These calculated values have been blurred a little, so none is exact.

The approximate r²SCAN+rVV10 with HSE06 band edges data give the band offset CBM(SeO<sub>2</sub>) − CBM(SiO<sub>2</sub>) for α-SeO<sub>2</sub>(100)/SiO<sub>2</sub>(101) [P4<sub>1</sub>2<sub>1</sub>2] as about -1.48 eV.
The short answer is that the approximate r²SCAN+rVV10 with HSE06 band edges band offset CBM(ZrO<sub>2</sub>) − CBM(NaScO<sub>2</sub>) for cubic ZrO<sub>2</sub>(111)/rhombohedral NaScO<sub>2</sub>(0001) is about -4.63 eV.
For cubic BaF<sub>2</sub>(110)/proustite Ag<sub>3</sub>AsS<sub>3</sub>(11-20), the band offset CBM(BaF<sub>2</sub>) − CBM(Ag<sub>3</sub>AsS<sub>3</sub>) at the approximate r²SCAN+rVV10 with HSE06 band edges level of theory is about 2.5 eV.
If you need the band offset CBM(RuSi) − CBM(AlInAs<sub>2</sub>) for P213 RuSi(110) on P-4m2 AlInAs2(112) [zincblende (110)], approximate r²SCAN+rVV10 with HSE06 band edges gives about 0.14 eV.
If you need the band offset CBM(Rb<sub>2</sub>S) − CBM(ZnV<sub>2</sub>O<sub>6</sub>) for Fm-3m Rb2S(111) on C2/m ZnV2O6(201), approximate r²SCAN+rVV10 with HSE06 band edges gives 1.88 eV.
Question: For rhombohedral Al<sub>2</sub>O<sub>3</sub>(01-12)/triclinic Ca<sub>2</sub>V<sub>2</sub>O<sub>7</sub>(100), what is the band offset CBM(Al<sub>2</sub>O<sub>3</sub>) − CBM(Ca<sub>2</sub>V<sub>2</sub>O<sub>7</sub>) in approximate r²SCAN+rVV10 with HSE06 band edges? Answer: 4.43 eV.
In approximate r²SCAN+rVV10 with HSE06 band edges, the band offset CBM(CaPtF<sub>6</sub>) − CBM(AlF<sub>3</sub>) associated with rhombohedral CaPtF<sub>6</sub>(01-12)/rhombohedral AlF<sub>3</sub>(10-11) is -3.2 eV.
We consider Ruddlesden-Popper Ca<sub>3</sub>Ti<sub>2</sub>O<sub>7</sub>(100)/tetragonal BiOI(001), for which the approximate r²SCAN+rVV10 with HSE06 band edges band offset CBM(Ca<sub>3</sub>Ti<sub>2</sub>O<sub>7</sub>) − CBM(BiOI) is about 3.66 eV.
The predicted band offset CBM(YOF) − CBM(ScAl<sub>3</sub>N<sub>4</sub>) for rhombohedral YOF(0001)/monoclinic ScAl<sub>3</sub>N<sub>4</sub>(010) [wurtzite (11-20)], using approximate r²SCAN+rVV10 with HSE06 band edges, is -0.97 eV.
